Estimated by a model fitted to DFT

Calculations on the fluorine-aluminum pair (F<sub>i</sub>–Al<sub>C</sub>) in diamond (carbon) with ML-predicted HSE06 yield a binding energy E<sub>b</sub> (energy released on pairing) for Al<sub>C</sub><sup>0</sup> + F<sub>i</sub><sup>-1</sup> ⇌ (Al<sub>C</sub>-F<sub>i</sub>)<sup>-1</sup> of 1.35 eV.
With estimated HSE06, we obtain for the hydrogen-scandium pair (H<sub>i</sub>–Sc<sub>Zr</sub>) in monoclinic HZO (Pc) (an ordered alloy) a binding energy E<sub>b</sub> (energy released on pairing) for Sc<sub>Zr</sub><sup>-1</sup> + H<sub>i</sub><sup>-1</sup> ⇌ (Sc<sub>Zr</sub>-H<sub>i</sub>)<sup>-2</sup> of 0 eV.
With ML-estimated HSE06, we obtain for the niobium-indium pair (Nb<sub>C</sub>–In<sub>Si</sub>) in 3C-silicon carbide a binding energy E<sub>b</sub> (energy released on pairing) for In<sub>Si</sub><sup>0</sup> + Nb<sub>C</sub><sup>+2</sup> ⇌ (In<sub>Si</sub>-Nb<sub>C</sub>)<sup>+2</sup> of 1.28 eV.
With surrogate HSE06, we obtain for C on Zr's site next to Ta on Zr's site in monoclinic ZrO2 (P21/c) a binding energy E<sub>b</sub> (energy released on pairing) for C<sub>Zr</sub><sup>+3</sup> + Ta<sub>Zr</sub><sup>+1</sup> ⇌ (C<sub>Zr</sub>-Ta<sub>Zr</sub>)<sup>+4</sup> of -0.09 eV.
With ML-predicted HSE06, we obtain for the potassium-hafnium pair (K<sub>i</sub>–Hf<sub>In</sub>) in indium phosphide a binding energy E<sub>b</sub> (energy released on pairing) for neutral pair from neutral constituents of -0.28 eV.
Calculations on the copper-tantalum pair (Cu<sub>i</sub>–Ta<sub>Al</sub>) in corundum (alumina) with ML-estimated HSE06 yield a binding energy E<sub>b</sub> (energy released on pairing) for Fermi energy at the conduction band edge of 1.48 eV.
With estimated HSE06, we obtain for the beryllium-silicon pair (Be<sub>i</sub>–Si<sub>Ga</sub>) in β-gallium oxide (C2/m) a binding energy E<sub>b</sub> (energy released on pairing) for Si<sub>Ga</sub><sup>+1</sup> + Be<sub>i</sub><sup>+2</sup> ⇌ (Si<sub>Ga</sub>-Be<sub>i</sub>)<sup>+3</sup> of -0.59 eV.
With surrogate HSE06, we obtain for the hydrogen-vacancy pair (H<sub>i</sub>–V<sub>O</sub>) in alpha-quartz silica (P3<sub>2</sub>21) a binding energy E<sub>b</sub> (energy released on pairing) for V<sub>O</sub><sup>0</sup> + H<sub>i</sub><sup>+1</sup> ⇌ (V<sub>O</sub>-H<sub>i</sub>)<sup>+1</sup> of 0.99 eV.
Calculations on the beryllium-yttrium pair (Be<sub>i</sub>–Y<sub>Al</sub>) in aluminum nitride with estimated HSE06 yield a binding energy E<sub>b</sub> (energy released on pairing) for Y<sub>Al</sub><sup>0</sup> + Be<sub>i</sub><sup>0</sup> ⇌ (Y<sub>Al</sub>-Be<sub>i</sub>)<sup>0</sup> of 0.46 eV.
With surrogate HSE06, we obtain for the silicon-selenium pair (Si<sub>Al</sub>–Se<sub>As</sub>) in aluminum arsenide a binding energy E<sub>b</sub> (energy released on pairing) for Se<sub>As</sub><sup>+1</sup> + Si<sub>Al</sub><sup>+1</sup> + 2 e⁻ ⇌ (Se<sub>As</sub>-Si<sub>Al</sub>)<sup>0</sup> of 0.19 eV.
Calculations on the vacancy-selenium pair (V<sub>As</sub>–Se<sub>As</sub>) in gallium arsenide with surrogate HSE06 yield a binding energy E<sub>b</sub> (energy released on pairing) for Se<sub>As</sub><sup>+1</sup> + V<sub>As</sub><sup>+1</sup> ⇌ (Se<sub>As</sub>-V<sub>As</sub>)<sup>+2</sup> of -0.04 eV.
Calculations on the nickel-phosphorus pair (Ni<sub>i</sub>–P<sub>Si</sub>) in silicon with surrogate HSE06 yield a binding energy E<sub>b</sub> (energy released on pairing) for P<sub>Si</sub><sup>+1</sup> + Ni<sub>i</sub><sup>0</sup> ⇌ (P<sub>Si</sub>-Ni<sub>i</sub>)<sup>+1</sup> of -0.08 eV.
Calculations on Be on Hf's site next to N on O's site in HfO2 (Pca21) with ML-estimated HSE06 yield a binding energy E<sub>b</sub> (energy released on pairing) for Fermi level at the host's own trapped hole's level of 2.29 eV.
Calculations on the tin-hafnium pair (Sn<sub>Ga</sub>–Hf<sub>Ga</sub>) in gallium nitride with ML-predicted HSE06 yield a binding energy E<sub>b</sub> (energy released on pairing) for Hf<sub>Ga</sub><sup>+1</sup> + Sn<sub>Ga</sub><sup>+1</sup> + 2 e⁻ ⇌ (Hf<sub>Ga</sub>-Sn<sub>Ga</sub>)<sup>0</sup> of -0.31 eV.
With ML-estimated HSE06, we obtain for the yttrium-phosphorus pair (Y<sub>Ga</sub>–P<sub>Zn</sub>) in monoclinic IGZO (P2/m) (an ordered alloy) a binding energy E<sub>b</sub> (energy released on pairing) for Fermi energy at the conduction band edge of 0.29 eV.
With ML-predicted HSE06, we obtain for Nb on Mo's site next to Si on Mo's site in 2H-MoS2 (P63/mmc) a binding energy E<sub>b</sub> (energy released on pairing) for Nb<sub>Mo</sub><sup>-1</sup> + Si<sub>Mo</sub><sup>-2</sup> ⇌ (Nb<sub>Mo</sub>-Si<sub>Mo</sub>)<sup>-3</sup> of -0.86 eV.
Calculations on the silicon-silver pair (Si<sub>Ga</sub>–Ag<sub>In</sub>) in CuAu-I ordered InGaAs<sub>2</sub> (an ordered alloy) with ML-predicted HSE06 yield a binding energy E<sub>b</sub> (energy released on pairing) for neutral pair from neutral constituents of 0.87 eV.
With ML-HSE06, we obtain for B on Si's site next to P on Si's site in zinc-blende SiGe (F-43m) (an ordered alloy) a binding energy E<sub>b</sub> (energy released on pairing) for neutral pair from neutral constituents of 1.38 eV.
With ML-HSE06, we obtain for the zinc-yttrium pair (Zn<sub>Ga</sub>–Y<sub>Ga</sub>) in gallium phosphide a binding energy E<sub>b</sub> (energy released on pairing) for Y<sub>Ga</sub><sup>0</sup> + Zn<sub>Ga</sub><sup>-1</sup> ⇌ (Y<sub>Ga</sub>-Zn<sub>Ga</sub>)<sup>-1</sup> of 0.04 eV.
With ML-predicted HSE06, we obtain for Al on Si's site next to Al on Si's site in beta-Si3N4 (P63/m) a binding energy E<sub>b</sub> (energy released on pairing) for neutral pair from neutral constituents of 0.31 eV.
Calculations on the tungsten-tungsten pair (W<sub>In</sub>–W<sub>In</sub>) in bixbyite indium oxide with ML-HSE06 yield a binding energy E<sub>b</sub> (energy released on pairing) for W<sub>In</sub><sup>+3</sup> + W<sub>In</sub><sup>+3</sup> ⇌ (W<sub>In</sub>-W<sub>In</sub>)<sup>+6</sup> of -2.49 eV.
With ML-estimated HSE06, we obtain for the yttrium-carbon pair (Y<sub>Zr</sub>–C<sub>Zr</sub>) in tetragonal zirconium silicate (I4<sub>1</sub>/amd) a binding energy E<sub>b</sub> (energy released on pairing) for C<sub>Zr</sub><sup>0</sup> + Y<sub>Zr</sub><sup>-1</sup> ⇌ (C<sub>Zr</sub>-Y<sub>Zr</sub>)<sup>-1</sup> of 0.38 eV.